HfGe/O-terminated diamond(110) Schottky contact
functional: ML-r²SCAN
interfacial energy: -3.6 J m⁻²

Hf2Cu/ZnSe(001) Schottky contact
functional: ML-r²SCAN
interfacial energy: 0.0 J m⁻²

TiN/GaSb(110) Schottky contact
functional: ML-r²SCAN
interfacial energy: 1.8 J m⁻²

Pt5Ga3/Ga2AsP(110) Schottky contact
functional: ML-r²SCAN
interfacial energy: 0.6 J m⁻²